Estimated by a model fitted to DFT

When VFeSb(110) (F-43m) deposited on CaCd<sub>2</sub>Sb<sub>2</sub>(0001) (P-3m1) is calculated with ML-predicted r²SCAN+rVV10, the work of separation is 1.6 J/m².
We ran ML-predicted r²SCAN+rVV10 on LaSe(100) (Fm-3m) deposited on PbS(111) (Fm-3m) (remark: this method failed a lab check: work of separation) and found that its work of separation is 0.7 J/m².
We ran ML-predicted r²SCAN+rVV10 on P4/nmm BiOI(001) on Pm-3m CsBr(110) and found that its work of separation is 0.2 J/m².
We ran ML-predicted r²SCAN+rVV10 on Rh(111) (Fm-3m) deposited on HfRu(110) (Pm-3m) and found that its work of separation is 5.1 J/m².
When P63/mmc Tc(0001) on Fddd TiGe2(111) is calculated with ML-predicted r²SCAN+rVV10, the work of separation is 3.3 J/m².
We ran ML-predicted r²SCAN+rVV10 on Y<sub>3</sub>Ge<sub>4</sub>(001) (Cmcm) deposited on NbN(10-11) (P-6m2) and found that its work of separation is 3.1 J/m².
We ran ML-predicted r²SCAN+rVV10 on Nb<sub>3</sub>Au(110) (Pm-3n) deposited on LaZn(110) (Pm-3m) and found that its work of separation is 3 J/m².
We ran ML-predicted r²SCAN+rVV10 on TiTe<sub>2</sub>(0001) (P-3m1) deposited on RbLuO<sub>2</sub>(10-14) (R-3m) (remark: this method failed a lab check: work of separation) and found that its work of separation is 0.5 J/m².
When Ti<sub>8</sub>C<sub>5</sub>(01-12) (R-3m) deposited on Ni<sub>3</sub>Sn<sub>4</sub>(001) (C2/m) is calculated with ML-predicted r²SCAN+rVV10, the work of separation is 2.3 J/m².
We ran ML-predicted r²SCAN+rVV10 on Co(100) (Fm-3m) deposited on Ti<sub>2</sub>O<sub>3</sub>(11-20) (R-3c) and found that its work of separation is 2.8 J/m².
When Tb<sub>2</sub>O<sub>2</sub>Te(101) (I4/mmm) deposited on NiCl<sub>2</sub>(0001) (R-3m) is calculated with ML-predicted r²SCAN+rVV10, the work of separation is 0.5 J/m².
We ran ML-predicted r²SCAN+rVV10 on P63/mmc TaS2(0001) on Fm-3m CaF2(111) (remark: this method failed a lab check: work of separation) and found that its work of separation is 0.2 J/m².